Estimates for ideal, clean interfaces

formula, method, remark, work of separation [J/m2]
film of Pnma PdSi(101) on P-3m1 PtSe2(0001), ML-estimated r²SCAN+rVV10, -, 0.89
film of Pm-3n Nb3Au(110) on C2/c LiTa3O8(110), ML-estimated r²SCAN+rVV10, this method failed a lab check: work of separation, 2.41
film of P6_3/mmc Ti2GaN(0001) on Fm-3m PtSn2(110), ML-estimated r²SCAN+rVV10, -, 3.29
film of Fm-3m ThGe(100) on P4_132 Ta3Al2C(100), ML-estimated r²SCAN+rVV10, -, 2.97